Surrogate-model predictions

Cmcm BaPd(010) on Cmcm TlI(001) by ML-predicted r²SCAN+rVV10 (remark: this method failed a lab check: work of separation) → work of separation 0.72 J/m²
Pt2Si(100) (I4/mmm) on top of SiSe2(010) (Ibam) by ML-predicted r²SCAN+rVV10 (remark: this method failed a lab check: work of separation) → work of separation 0.57 J/m²
F-43m AlP(100) on P-3m1 La2O2S(01-11) by ML-predicted r²SCAN+rVV10 → work of separation 1.16 J/m²
P4/mmm CoPt(001) on I-42d CuAlTe2(103) by ML-predicted r²SCAN+rVV10 (remark: this method failed a lab check: work of separation) → work of separation 2.47 J/m²
PtSb(10-11) (P63/mmc) on top of PtSn(10-11) (P63/mmc) by ML-predicted r²SCAN+rVV10 → work of separation 2.74 J/m²
ScNi2(110) (Fd-3m) on top of Pt3Ge(112) (I4/mcm) by ML-predicted r²SCAN+rVV10 → work of separation 4.43 J/m²
Pm-3m YbIn(100) on I4/mcm Zr2Ni(110) by ML-predicted r²SCAN+rVV10 → work of separation 2.94 J/m²
Sr(001) on V-ended V2AlC(0001) (211 MAX structure) by ML-predicted r²SCAN+rVV10 (remark: this method has passed no lab check, and failed one on pairs that react) → work of separation 1.79 J/m²
Mg(0001)/Nb2C(01−11) (anti-CdI2 type) stack by ML-predicted r²SCAN+rVV10 (remark: this method has passed no lab check, and failed one on pairs that react) → work of separation 2.51 J/m²
Pnma Ir2Si(100) on F-43m AlAs(110) by ML-predicted r²SCAN+rVV10 (remark: this method failed a lab check: work of separation) → work of separation 3.04 J/m²
Cu3Au(100) (Pm-3m) on top of LaZn5(10-10) (P6/mmm) by ML-predicted r²SCAN+rVV10 → work of separation 3.03 J/m²
ZrW2(100) (Fd-3m) on top of ZnSe(100) (F-43m) by ML-predicted r²SCAN+rVV10 (remark: this method failed a lab check: work of separation) → work of separation 3.38 J/m²
NiSb2(010) (Pnnm) on top of MgAu(110) (Pm-3m) by ML-predicted r²SCAN+rVV10 → work of separation 1.3 J/m²
ZnTe(111)B (F-43m) on top of CdS(111)A (F-43m) by ML-predicted r²SCAN+rVV10 → work of separation 1.26 J/m²
Ti(0001) (P63/mmc) on top of Hf3Si2(100) (P4/mbm) by ML-predicted r²SCAN+rVV10 → work of separation 4.21 J/m²
YbIn(111) (Pm-3m) on top of CrB4(001) (Pnnm) by ML-predicted r²SCAN+rVV10 → work of separation 2.75 J/m²
SrTl(110) (Pm-3m) on top of Tl(10-10) (P63/mmc) by ML-predicted r²SCAN+rVV10 → work of separation 1.02 J/m²
Pb(001)/Ni2Si(100) (Co2Si type) stack by ML-predicted r²SCAN+rVV10 (remark: this method has passed no lab check, and failed one on pairs that react) → work of separation 1.88 J/m²
R-3m HgIn(10-14) on P-3m1 ThCu2P2(10-11) by ML-predicted r²SCAN+rVV10 (remark: this method failed a lab check: work of separation) → work of separation 0.91 J/m²
TiGe2(111) (Fddd) on top of LaInO3(001) (Pnma) by ML-predicted r²SCAN+rVV10 (remark: this method failed a lab check: work of separation) → work of separation 1.43 J/m²
Ti3AlN(110) (Pm-3m) on top of Cr3C2(001) (Pnma) by ML-predicted r²SCAN+rVV10 → work of separation 4.99 J/m²
TiTc(100) (Pm-3m) on top of Mo5Ge3(100) (I4/mcm) by ML-predicted r²SCAN+rVV10 → work of separation 3.99 J/m²
P42/mnm TiO2(100) on R-3 ZnPtF6(12-32) by ML-predicted r²SCAN+rVV10 → work of separation 0.64 J/m²
P63/mmc Cr2AlC(10-10) on Pm-3m Ti3AlN(110) by ML-predicted r²SCAN+rVV10 → work of separation 3.56 J/m²